Task: estimate the ML-r²SCAN result for BaTh(PO4)2 (space group P-3).
Answer: electron density of states mass 20.0 m_e

Task: estimate the ML-r2SCAN+rVV10 result for C8H5F3N2O (space group P-1).
Answer: electron density of states mass 6.2 m_e

Task: estimate the ML-r2SCAN+U result for Ti2Sb2Se7 (space group P3121).
Answer: electron density of states mass 4.1 m_e

Task: estimate the ML-r²SCAN result for Li4AlBi3Mo8O32 (space group C2/c).
Answer: electron density of states mass 6.0 m_e

Task: estimate the ML-r2SCAN+rVV10 result for Rb2SrI2Cl2 (space group Cmm2).
Answer: electron density of states mass 0.38 m_e

Q: What does ML-r2SCAN+U give for NbV2Co3P4O20 (space group P21/m)?
A: The electron density of states mass is 11.3 m_e.

Q: What does ML-r2SCAN+rVV10 give for H26C28N2Cl4O5 (space group P-1)?
A: The electron density of states mass is 8.7 m_e.

Q: What does ML-r²SCAN give for CaZn2Se3 (space group Cc)?
A: The electron density of states mass is 0.209 m_e.

Task: estimate the ML-r2SCAN+rVV10 result for TlCdScCl6 (space group P312).
Answer: electron density of states mass 6.5 m_e

Q: What does ML-r2SCAN+rVV10 give for CuSO3 (space group C2/m)?
A: The electron density of states mass is 9.2 m_e.

Task: estimate the ML-r2SCAN+rVV10 result for C18H18O6Zn (space group C2).
Answer: electron density of states mass 6.4 m_e

Task: estimate the ML-r²SCAN result for CsAg3B2O5 (space group Cm).
Answer: electron density of states mass 0.72 m_e

Q: What does ML-r2SCAN+U give for Li4TiF7 (space group Imm2)?
A: The electron density of states mass is 16.2 m_e.

Task: estimate the ML-r2SCAN+rVV10 result for Si8H10As2O4 (space group P-1).
Answer: electron density of states mass 2.24 m_e

Q: What does ML-r²SCAN give for PbGeUO6 (space group P42nm)?
A: The electron density of states mass is 30 m_e.

Task: estimate the ML-r²SCAN result for La4GaSbS9 (space group Aea2).
Answer: electron density of states mass 4.2 m_e

Task: estimate the ML-r2SCAN+rVV10 result for Sr3SbP (space group Pmmn).
Answer: electron density of states mass 0.55 m_e

Task: estimate the ML-r2SCAN+rVV10 result for Na2Y6N2Te7 (space group C2/m).
Answer: electron density of states mass 0.97 m_e

Task: estimate the ML-r2SCAN+U result for Ba2Fe(CO3)F5 (space group P21/c).
Answer: electron density of states mass 32 m_e

Task: estimate the ML-r²SCAN result for MgLiSe2 (space group P-421m).
Answer: electron density of states mass 0.96 m_e

Q: What does ML-r2SCAN+rVV10 give for Ac3ScTi6Tl4O20 (space group P-1)?
A: The electron density of states mass is 2.06 m_e.

Q: What does ML-r2SCAN+U give for NiGe(BO3)2 (space group R-3)?
A: The electron density of states mass is 11.3 m_e.

Q: What does ML-r2SCAN+rVV10 give for CaMn2Cl6 (space group C2/m)?
A: The electron density of states mass is 3.2 m_e.

Q: What does ML-r2SCAN+rVV10 give for Li2Bi3AgSe6 (space group C2/m)?
A: The electron density of states mass is 0.39 m_e.

Task: estimate the ML-r²SCAN result for Mg2TiSiN4 (space group Pmn21).
Answer: electron density of states mass 3.0 m_e

Task: estimate the ML-r²SCAN result for K2NpO4 (space group I4/mmm).
Answer: electron density of states mass 7.5 m_e

Task: estimate the ML-r2SCAN+U+rVV10 result for Pb2GeI6 (space group P-31m).
Answer: electron density of states mass 0.55 m_e

Q: What does ML-r2SCAN+rVV10 give for LiRbBr2 (space group P-4m2)?
A: The electron density of states mass is 0.37 m_e.

Q: What does ML-r2SCAN+rVV10 give for Na2Sc3AgO6 (space group Aem2)?
A: The electron density of states mass is 1.47 m_e.

Q: What does ML-r2SCAN+rVV10 give for MgH2SeBr2 (space group Cmc21)?
A: The electron density of states mass is 0.43 m_e.

Q: What does ML-r²SCAN give for HgYIO6 (space group P-31c)?
A: The electron density of states mass is 0.36 m_e.

Task: estimate the ML-r2SCAN+rVV10 result for YB3O6 (yttrium metaborate) (space group P1).
Answer: electron density of states mass 3.9 m_e